Note: every value here is a machine-learned estimate of the named method's result; none was calculated or measured. Some random noise has been added.

In surrogate HSE06, the interstitial-to-cluster binding energy associated with the defect in diamond cubic Si (Fd-3m) made by adding an extra cobalt atom between lattice sites to a vacant site bordered by three Ga in substitutional positions (remark: all defects neutral) is 1.90 eV.
Note that the surrogate r2SCAN bulk-to-interface segregation energy for a single gallium atom replacing Si at the interface of Si(110) with an overlayer of YZn3 (remark: an idealized interface) is about -1.2 eV.
For P_S-Zn_i in molybdenite (MoS2) (P63/mmc), surrogate HSE06 gives the binding energy (positive if they attract) (between neutral defects) as 1.5 eV.
With surrogate r2SCAN, the segregation energy (final minus initial energy as the dopant leaves the semiconductor interior for the best interface site) for an extra fluorine atom between lattice sites sitting between the Tl film and the SiGe(110) surface (remark: an idealized interface) is -2.0 eV.
The surrogate r2SCAN interfacial segregation energy (energy at the preferred interface site, taking the semiconductor interior as zero) for the arsenic-on-Ge substitution at the boundary between Ge(001) and a film of PdIn (remark: an idealized interface) is -1.1 eV.
The segregation energy (best interface site versus semiconductor bulk, negative values favour pile-up) obtained with surrogate r2SCAN for the Ge_Si substitutional defect placed at the TiIr3-on-Si(001) interface (remark: an idealized interface) is about -0.2 eV.
The binding energy (positive if bound) for neutral pair from neutral constituents for a defect pair of a tantalum atom occupying a silicon lattice site and the titanium interstitial (Ta$_{Si}$–Ti$_{i}$) in sinoite (Si$_2$N$_2$O), according to surrogate HSE06, is about 1.6 eV.
What does surrogate HSE06 give for the binding energy (neutral pair from neutral constituents, isolated defects minus complex) of the fluorine-vacancy pair (F_i–V_Sr) in antiferrodistortive SrTiO3? 0.67 eV.
Modelling the Ag_i defect at the Si(111) face beneath a layer of Ta2Ni (relaxed from COD 1524530) (remark: an idealized interface) with surrogate r2SCAN, one finds that the segregation energy (negative when the best interface site is more stable than a site inside the semiconductor) is -1.9 eV.
